## trigonal Ti7N8 (space group #164)
ML-DFT-r2SCAN results
predicted band gap: 0.00 eV